Calculated results with some random noise added

Task: estimate the approximate HSE06 result for Hf on Si's site next to interstitial O in α-quartz SiO2.
Answer: binding energy for all-neutral constituents 0.55 eV

Q: What does approximate HSE06 give for the Cd_Ga-V_Ga pair in wurtzite GaN [P63mc] (remark: Cd_Ga–v_Ga(+2) can rearrange into a lower defect; the host may rearrange around Cd_Ga–v_Ga(+2); Cd_Ga–v_Ga can rearrange into a lower defect)?
A: The defect-pair binding energy for Cd_Ga(+1) + v_Ga(+1) → Cd_Ga–v_Ga(+2) is 2.15 eV.

Task: estimate the approximate HSE06 result for the Ti_Al-Zr_Al complex in 2H-AlN.
Answer: binding energy (positive if they attract) (Fermi level at the conduction band's bottom) 0.64 eV

Task: estimate the approximate HSE06 result for substitutional Ta on the Zr site as a nearest neighbour of the O vacancy in monoclinic ZrO2.
Answer: binding energy of the neutral pair 0.92 eV

Task: estimate the approximate HSE06 result for Ga on the As site paired with a Si_As substitution in zinc-blende GaAs.
Answer: binding energy (positive if they attract) (Ga_As(-1) + Si_As(-1) → Ga_As–Si_As(-2)) -0.56 eV

Q: What does approximate HSE06 give for Al on Hf's site next to Al on Zr's site in HfZrO4 [Pc] (an ordered alloy)?
A: The binding energy (positive if they attract) (Fermi level at mid-gap) is 0.27 eV.

Task: estimate the approximate HSE06 result for the nearest-neighbour configuration of Zn on the Ga sublattice and Zn substituting for Ga in β-Ga2O3.
Answer: binding energy (positive if they attract) (Zn_Ga(0) + Zn_Ga(0) → Zn_Ga–Zn_Ga(0)) 0.54 eV

Task: estimate the approximate HSE06 result for Se on Si's site next to interstitial Cl in diamond cubic Si [Fd-3m].
Answer: neutral complex dissociation energy 2.06 eV

Task: estimate the approximate HSE06 result for a H_i interstitial beside sodium substituting for copper in cuprite Cu2O.
Answer: binding energy when E_F lies at mid-gap 0.19 eV

Task: estimate the approximate HSE06 result for a vacancy on the Ga sublattice paired with the Te_P substitutional defect at nearest-neighbour distance in zinc-blende GaP (remark: v_Ga can rearrange into a lower defect).
Answer: neutral complex dissociation energy 2.97 eV

Q: What does approximate HSE06 give for the nearest-neighbour configuration of H at an interstitial site and the As-on-Ge substitution in rutile GeO2?
A: The binding energy (Fermi level at mid-gap) is -0.73 eV.

Task: estimate the approximate HSE06 result for Sc substituting for Hf beside La replacing a Hf atom in polar orthorhombic HfO2.
Answer: binding energy (Fermi level at the conduction band's bottom) -0.46 eV

Q: What does approximate HSE06 give for the K_Sn substitutional defect directly beside F substituting for O in α-SnO?
A: The binding energy for all-neutral constituents is 1.46 eV.

Q: What does approximate HSE06 give for B in place of one C atom paired with a B_Si substitution in 4H-SiC?
A: The binding energy (positive if they attract) (B_C(0) + B_Si(0) → B_C–B_Si(0)) is 2 eV.

Task: estimate the approximate HSE06 result for the Ga_In substitutional defect as a nearest neighbour of the Al-on-In substitution in bixbyite In2O3 [Ia-3].
Answer: binding energy (attraction positive) for Al_In(+1) + Ga_In(0) → Al_In–Ga_In(+1) 0.37 eV

Q: What does approximate HSE06 give for S on the N sublattice as a nearest neighbour of the C-on-N substitution in BN [F-43m]?
A: The charge-conserving binding energy for C_N(0) + S_N(+1) → C_N–S_N(+1) is 0 eV.